# Predictions of a model fitted to DFT (not calculations)

| compound | method | remark | valence offset (film less substrate) [eV] |
|---|---|---|---|
| P21/m In6S7(100) on Pnma MoO3(100) | ML-r2SCAN+rVV10 with HSE06 band edges | - | 2.99 |
| cubic CeO2(110)/monoclinic Cu2GeSe3(010) junction | ML-r2SCAN+rVV10 with HSE06 band edges | - | -2.47 |
| cubic ZnFe2O4(100)/cubic GeTe(100) junction | ML-r2SCAN+rVV10 with HSE06 band edges | - | -2.28 |
| cubic NaF(100)/orthorhombic Ag2O3(010) junction | ML-r2SCAN+rVV10 with HSE06 band edges | - | -1.77 |
| orthorhombic RuAl2(001)/tetragonal CuInSe2(110) junction | ML-r2SCAN+rVV10 with HSE06 band edges | - | 1.09 |
| Fm-3m PbS(100) on I-43m Li3NbO4(100) | ML-r2SCAN+rVV10 with HSE06 band edges | - | 3.14 |
| orthorhombic BeSiN2(010)/cubic BP(110) junction | ML-r2SCAN+rVV10 with HSE06 band edges | - | -2.76 |
| R-3c LaAlO3(11-20) on P4/nmm NdSF(001) | ML-r2SCAN+rVV10 with HSE06 band edges | 4f levels left out | -1.44 |
| cubic KI(100)/tetragonal Cu2ZnGeS4(103) junction | ML-r2SCAN+rVV10 with HSE06 band edges | - | -1.09 |
| cubic TlBr(110)/TiO2(101) [P4_2/mnm] junction | ML-r2SCAN+rVV10 with HSE06 band edges | - | 1.19 |
| cubic SrO(100)/cubic SrS(100) junction | ML-r2SCAN+rVV10 with HSE06 band edges | - | -0.42 |
| cubic Si(111)/orthorhombic BaCu4S3(011) junction | ML-r2SCAN+rVV10 with HSE06 band edges | - | 0.17 |
| cubic PbTe(110)/orthorhombic Sr2Si(100) junction | ML-r2SCAN+rVV10 with HSE06 band edges | - | -0.47 |
| P-3m1 BaMg2Bi2(0001) on P212121 BaSiO3(001) | ML-r2SCAN+rVV10 with HSE06 band edges | - | 4.76 |
| cubic Ar(100)/orthorhombic BaZnF4(010) junction | ML-r2SCAN+rVV10 with HSE06 band edges | - | -2.03 |
| monoclinic Al2O3(100)/tetragonal BaTiO3(110) junction | ML-r2SCAN+rVV10 with HSE06 band edges | - | 0.50 |